Surrogate-model predictions

Calculations on Cl replacing O neighboring P replacing Sn in rutile tin(IV) oxide with surrogate HSE06 hybrid DFT yield a complex binding energy (energy released on pairing) for Fermi level in the middle of the gap of 0.02 eV.
With estimated HSE06 hybrid DFT, we obtain for an Al monovacancy neighboring a N interstitial in 2H-aluminium nitride a complex binding energy (energy released on pairing) for neutral defects of 4.38 eV.
Calculations on Sc replacing Hf neighboring Si replacing Hf in monoclinic hafnium(IV) oxide (space group P21/c, #14) with ML-predicted HSE06 hybrid DFT yield a complex binding energy (energy released on pairing) for Sc_Hf⁰ + Si_Hf⁺ → (Sc_Hf-Si_Hf)⁺ of 0.48 eV.
Calculations on C replacing Ga neighboring Cu replacing Ga in alpha-gallium mononitride with estimated HSE06 hybrid DFT yield a complex binding energy (energy released on pairing) for Fermi level at the conduction band minimum of 1.32 eV.
Calculations on Ge replacing Mg neighboring Fe in an interstitial position in B1 magnesium monoxide with ML-HSE06 hybrid DFT yield a complex binding energy (energy released on pairing) for Ge_Mg²⁻ + Fe_i⁰ → (Ge_Mg-Fe_i)²⁻ of 1.25 eV.
With estimated HSE06 hybrid DFT, we obtain for Ga on C's site next to interstitial Be in C (space group Fd-3m) a complex binding energy (energy released on pairing) for Ga_C⁰ + Be_i⁺ → (Ga_C-Be_i)⁺ of 1.4 eV.
Calculations on Al on Ga's site next to Ta on Ga's site in zinc-blende GaAs (space group F-43m) with ML-estimated HSE06 hybrid DFT yield a complex binding energy (energy released on pairing) for Al_Ga⁰ + Ta_Ga²⁺ → (Al_Ga-Ta_Ga)²⁺ of -0.05 eV.
With ML-predicted HSE06 hybrid DFT, we obtain for W on Ga's site next to a vacancy of P in zinc-blende GaP (space group F-43m) a complex binding energy (energy released on pairing) for W_Ga⁺ + V_P⁺ → (W_Ga-V_P)²⁺ of 0.54 eV.
Calculations on Y on Ga's site next to Zr on Ga's site in beta-Ga2O3 (space group C2/m) with ML-HSE06 hybrid DFT yield a complex binding energy (energy released on pairing) for Y_Ga⁰ + Zr_Ga⁺ → (Y_Ga-Zr_Ga)⁺ of 0.07 eV.
Calculations on Ta replacing Al neighboring Ta replacing Al in α-aluminum(III) oxide (space group R-3c, #167) with ML-estimated HSE06 hybrid DFT yield a complex binding energy (energy released on pairing) for Fermi level in the middle of the gap of -0.75 eV.
Calculations on Be replacing Sc neighboring Mn in an interstitial position in cubic scandium sesquioxide with ML-estimated HSE06 hybrid DFT yield a complex binding energy (energy released on pairing) for Be_Sc⁰ + Mn_i³⁺ → (Be_Sc-Mn_i)³⁺ of 2.39 eV.
Calculations on Bi at a substitutional site neighboring Ni in an interstitial position in germanium-I with surrogate HSE06 hybrid DFT yield a complex binding energy (energy released on pairing) for neutral defects of -0.1 eV.